# Neural-network predictions (not calculations)

Crystal, Method, Remark, Interfacial work of separation [J/m²]
cubic ZnS(111)A/orthorhombic Sr2Nb2O7(010), ML-r2SCAN+rVV10, this method failed a lab check, 0.80
"cubic BaO(100)/tetragonal HgCdTe2(100) [zincblende (110)], fit 2", ML-r2SCAN+rVV10, this method failed a lab check, 0.41
"orthorhombic Ti9Se2(010)/hexagonal MoC(11-20), fit 4", ML-r2SCAN+rVV10, this method failed a lab check, 3.56
tetragonal NbRu(111)/hexagonal GaN(10-10), ML-r2SCAN+rVV10, this method failed a lab check, 3.26
P63mc CdS(11-20) on Cmc21 Cs2Se3(010), ML-r2SCAN+rVV10, this method failed a lab check, 0.39
Fm-3m BaO(100) on I-42d CdSnAs2(110), ML-r2SCAN+rVV10, this method failed a lab check, 0.57
F-43m GaP(100) on Cmc21 Bi2GeO5(100), ML-r2SCAN+rVV10, this method failed a lab check, 1.90
"cubic RuAl(110)/cubic GaAs(100), fit 2", ML-r2SCAN+rVV10, this method failed a lab check, 2.69
"tetragonal MnIr(112)/orthorhombic Cu3Al(100), fit 4", ML-r2SCAN+rVV10, this method failed a lab check, 3.70
"cubic Fe(100)/cubic GeTe(110), fit 4", ML-r2SCAN+rVV10, this method failed a lab check, 2.15
cubic TbHg(111)/hexagonal Mg(0001), ML-r2SCAN+rVV10, this method failed a lab check, 1.59
"cubic Al(100)/cubic V(110), fit 2", ML-r2SCAN+rVV10, this method failed a lab check, 4.03
cubic RbI(100)/orthorhombic Ca3Ti2O7(100), ML-r2SCAN+rVV10, this method failed a lab check, 0.37
"cubic BaF2(110)/rhombohedral B(10-11), fit 2", ML-r2SCAN+rVV10, this method failed a lab check, 1.09
cubic Co2FeAl(100)/hexagonal C(0001), ML-r2SCAN+rVV10, this method failed a lab check, 0.91
rhombohedral SmSI(0001)/orthorhombic MgTe2O5(110), ML-r2SCAN+rVV10, this method failed a lab check, 0.18
cubic Ir(100)/orthorhombic BaB2Se6(001), ML-r2SCAN+rVV10, this method failed a lab check, 2.04
TaN(11-20) [P-6m2]/rhombohedral SrSn2As2(0001), ML-r2SCAN+rVV10, this method failed a lab check, 1.56
R-3m TlBiTe2(0001) on Fd-3m Si(111), ML-r2SCAN+rVV10, this method failed a lab check, 1.01
Fm-3m Fe3Si(100) on F-43m InP(100), ML-r2SCAN+rVV10, this method failed a lab check, 3.17
cubic Nb3Al2C(100)/cubic PdGa(100), ML-r2SCAN+rVV10, this method failed a lab check, 3.19
cubic BaF2(111)/cubic Mg2Sn(111), ML-r2SCAN+rVV10, this method failed a lab check, 0.66
Fm-3m Al(100) on Pnma BaBr2(100), ML-r2SCAN+rVV10, this method failed a lab check, 0.30
Im-3m Cs(110) on P21/c LaVO4(001), ML-r2SCAN+rVV10, this method failed a lab check, 0.66
monoclinic NbAs2(10-1)/monoclinic Ta2O5(100), ML-r2SCAN+rVV10, this method failed a lab check, 0.49
Pm-3m TiRu(100) on I-42m Cu2HgSiTe4(110), ML-r2SCAN+rVV10, this method failed a lab check, 2.81
"trigonal GaPO4(10-12)/monoclinic CoGe(001), fit 3", ML-r2SCAN+rVV10, this method failed a lab check, 1.98
Im-3m Na(100) on P63/mmc Pt2B(0001), ML-r2SCAN+rVV10, this method failed a lab check, 1.86
Amm2 BaTiO3(100) on P212121 BaSiO3(001), ML-r2SCAN+rVV10, this method failed a lab check, 1.35
orthorhombic Ru5Si3(110)/monoclinic Cu2GeS3(010), ML-r2SCAN+rVV10, this method failed a lab check, 2.51
"Cmcm YSi(010) on Fm-3m Cu(100), fit 3", ML-r2SCAN+rVV10, this method failed a lab check, 2.30
tetragonal V3B2(201)/rhombohedral RhF3(01-12), ML-r2SCAN+rVV10, this method failed a lab check, 3.35